ML estimates for known or invented materials.

BaSe (P-6m2) / ML-r2SCAN+rVV10 and r2SCAN / centre of the most intense infrared absorption band 113 cm⁻¹